Output of a DFT surrogate (not simulated directly).

With ML-r²SCAN, we obtain for triclinic Li6Cd3Bi3P7Au2 (space group P-1, no. 2) an energy distance from the lowest conduction band to the next of 0.28 eV.
Calculations on tetragonal Ba8AlPt3O16 (space group I-42m, no. 121) with ML-r²SCAN yield a longitudinal wave velocity of 4.61 km/s.
Calculations on GaFe3As4 (space group P42/mmc) with ML-r²SCAN yield a density of 6.55 g/cm³.
With ML-r²SCAN+rVV10, we obtain for the (31-2) surface of monoclinic AsSe2 (space group C2/m, no. 12) a predicted band gap at the surface of 0.75 eV.
Calculations on hexagonal CsRbIrCl2F4 (space group P6_3mc, no. 186) with ML-r²SCAN+rVV10 yield a vibrational zero-point energy of 37.2 meV atom⁻¹.
Calculations on YCo2B2 (space group Fddd) with ML-r²SCAN yield an average interband ε₂ between 800 and 2500 nm of 24.5.
Calculations on the interface between Cu (111) and Ti-terminated Ti2AlC (0001) (211 MAX structure) with ML-r²SCAN+rVV10 yield a film–substrate separation of 2.26 Å.
Calculations on Ni9AsGe2 (space group P4/mmm) with ML-r²SCAN yield a DOS at E_F with SOC of 0.432 per eV per atom.
With ML-r²SCAN, we obtain for monoclinic Pa5TiN6 (space group C2/m, no. 12) an average elastic wave velocity v_m of 3.29 km/s.
With ML-r²SCAN, we obtain for rhombohedral K2Hg3TeS (space group R3, no. 146) an electron-polaron binding energy E_b of 20 meV.
With ML-r²SCAN, we obtain for monoclinic Pd4Pt3Ag (space group C2/m, no. 12) an imaginary dielectric function ε_2 (interband only) at 0.5 eV of 152.
Calculations on monoclinic AuGeS3 (space group C2/m, no. 12) with ML-r²SCAN+rVV10 yield a T_Debye of 182 K.